Machine-learning estimates for real and hypothetical materials.

With ML-r2SCAN+rVV10, we obtain for ordered Lu2Te2.5S0.5 (P-3m1) a CIELAB lightness L* of 67.6.
With ML-r2SCAN+rVV10, we obtain for Al3 Pd2 (P-3m1) a CIELAB lightness L* of 73.4.
Calculations on Sc17Al8Zn7Ru4 (I4/mcm) with ML-r2SCAN meta-GGA yield a CIELAB lightness L* of 78.4.
With ML-r2SCAN meta-GGA, we obtain for Ca1 Ge2 Ni1 Si1 (I4mm) a CIELAB lightness L* of 76.7.
With ML-r2SCAN meta-GGA, we obtain for Mg2AgZn3 (I-4) a CIELAB lightness L* of 90.9.
Calculations on Ga5 La5 Ni1 Rh1 Sc2 (P3m1) with ML-r2SCAN meta-GGA yield a CIELAB lightness L* of 79.3.
Calculations on Cu11 Li3 Sc7 Te11 (P42/mcm) with ML-r2SCAN meta-GGA yield a CIELAB lightness L* of 68.3.
Calculations on Ba1 La2 Zn1 (R-3m) with ML-r2SCAN meta-GGA yield a CIELAB lightness L* of 83.0.